Machine-learning estimates, not calculations

1. 4H-SiC in P63mc, Cl on the Si sublattice next to one Pt atom in place of a host Si atom: estimated HSE06 (remark: shallow levels aren't counted) ε(+1/0) − E_V 1.43 eV